# Output of a DFT surrogate for real and hypothetical materials

Calculations on Gd$_{3}$Sc$_{3}$C$_{2}$O$_{5}$ (space group P6$_{3}$/mmc, no. 194) with ML-r2SCAN shifted to the HSE06 gap yield a refractive index at 589 nm (along c) of 2.84.
With ML-r2SCAN with HSE06 band edges, we obtain for $\mathrm{H_{i}}$ in Cu$_{6}$BaGe$_{2}$S$_{8}$ (space group Pbcm, no. 57) (growth conditions most conducive to defect formation) (remark: further charges may be stable) a formation energy with Fermi level at valence band top (charge +1) of 0.68 eV.
Calculations on PaCa$_{2}$Li$_{3}$Se$_{6}$ (space group C2/m, no. 12) with ML-r2SCAN yield a r2SCAN gap without the coupling of 1.91 eV.
With ML-r2SCAN, we obtain for Mg$_{4}$YCa$_{3}$ (space group P4/mmm, no. 123) a wavelength (dip in reflectance) of 525 nm.
Calculations on Chevrel-phase ErMo6Se8 with ML-r2SCAN yield a longitudinal sound speed of 4.20 km/s.
Calculations on Ir$_{6}$Mn$_{3}$Se$_{8}$S$_{4}$ (space group Fd$\bar{3}$m, no. 227) with ML-r2SCAN shifted to the HSE06 gap yield a direct absorption at 589 nm of 15.1 per μm.
Calculations on Al$_{2}$InCsF$_{8}$ (space group R$\bar{3}$, no. 148) with ML-r2SCAN+rVV10 yield an electron density of states mass of 1.28 m_e.
Calculations on AlCrRuHf (space group F$\bar{4}$3m, no. 216) with ML-r2SCAN yield a Young's modulus of 250 GPa.
Calculations on Ni$_{6}$NbTe$_{2}$ (space group I4mm, no. 107) with ML-r2SCAN+rVV10 yield an interband ε2 (5 eV) of 7.44.
Calculations on EuS$_{2}$Si$_{17}$ (space group Fd$\bar{3}$m, no. 227) with ML-r2SCAN yield a Debye temperature of 558 K.
With ML-r2SCAN, we obtain for TiMoZn5 (space group P4/mmm) a volume of 15.2 Å³/atom.
Calculations on TmSeO$_{3}$Br (space group Pnma, no. 62) (at a temperature of 300 K) with ML-r2SCAN yield a frequency below which heat is carried (50%) of 41.0 cm-1.